Machine-learning estimates, not calculations

estimated r2SCAN+rVV10 predicts that the Co$_2$B(110) [I4/mcm]/Hf$_2$Si(211) [I4/mcm] interface has a work of separation of 4.76 J/m². estimated r2SCAN+rVV10 gives the YSb(100) [Fm$\bar{3}$m]/MoSe$_2$(0001) [P6$_3$/mmc] interface (remark: this method failed a lab check: work of separation) a work of separation of 0.34 J/m².